Estimates, from a fitted model

ML-estimated elastic constant c44 [GPa]
Mg0.87Mn0.13O2H2 | 26.4
Fe0.81Ni3.19 | 127
MoC | 246
K2SBr6 | 9.4
YFeGa3Ge | 47.7
Ta0.74Co0.26PbO3 | 60
Zn2Sn | 28.1
CrCoSc | 41.4
Sr6Ta3Ga3Bi2O21 | 61
Ta2Ru2O9 | 92
Co2.43Fe0.47Ca0.1188Sr0.0012Ga1.98Si3O12 | 85
Eu2Ge2O7 | 49.7
Fe2.925Ca0.081Mg0.0621Ni0.0069Al1.9Si3O12 (Ia-3d) | 92
YbTm4BTe2O7 | 35.6
Pd0.79W0.21 | 121
Al0.38Ni2.62S4 | 42.8